Estimated by a model fitted to DFT

With ML-r²SCAN+rVV10, we obtain for CdCl2(0001) with a PdCoO2(0001) overlayer (remark: this method failed a lab check: work of separation) an ideal work of separation of 1.18 J m-2.

Calculations on Zr2Se(100) with a HfSi2(021) overlayer with ML-r²SCAN+rVV10 yield an ideal work of separation of 2.02 J m-2.